Approximate values: calculated results with some random noise added.

Within the approximate HSE06 with spin–orbit coupling approximation, the segregation energy from the bulk for the B-doped a-Ti0.50Si0.50/Si contact (wide-cell sample 1, dopant on Si site 1 in plane 4, with 4 Si neighbors) takes the value about -1.03 eV.
Approximate r2SCAN (VASP, relaxed) puts the segregation energy from the bulk for Sb-doped a-Ti0.50(Si,Ge)0.50/Si0.5Ge0.5 contact sample 4 (dopant on Si site 1, plane 5, coordination: 1 Ge + 3 Si) at about -0.39 eV.
Turning to As for Si in plane 1 (site 3, with 2 Ti, 2 Ge and 2 Si as neighbours) at a contact of amorphous Ti0.33(Si,Ge)0.67 on Si0.5Ge0.5, sample 4, the approximate r2SCAN (VASP, relaxed) segregation energy from the bulk amounts to -0.44 eV.
For the carbon impurity in an open-volume site of an amorphous Ti0.33Si0.67 contact film on silicon (site 2, empty coordination shell, sample 3), the segregation energy from the bulk expected from approximate r2SCAN (VASP, relaxed) is -0.67 eV.
Question: For the P-on-Si substitution with 1 Co and 4 Si neighbours in the film of the a-Co0.50Si0.50-on-Si contact (site 1, sample 2), what is the segregation energy from the bulk in approximate HSE06 (Ansatz, unrelaxed, k points: 2)? Answer: -0.86 eV.
The value we adopt for the approximate HSE06 with spin–orbit coupling segregation energy from the bulk of sample 4 of the contact of amorphous Ti0.33Si0.67 on silicon with Si replaced by B at plane 3, site 1 (4 Si neighbours) is about -0.55 eV.
As for gallium substituted for silicon at site 1 (next to 2 Ge and 2 Si) in atomic plane 2 of wide sample 7 of an amorphous Ti0.50(Si,Ge)0.50 contact on Si0.5Ge0.5, the segregation energy from the bulk with approximate r2SCAN (VASP, relaxed) comes out at about -0.7 eV.
Modelling C-doped a-Ti0.62(Si,Ge)0.38/Si0.5Ge0.5 contact sample 3 (dopant on Si site 1, plane 4, coordination: 2 Ge + 2 Si) with approximate HSE06 with spin–orbit coupling, one finds that the segregation energy from the bulk is about -0.01 eV.
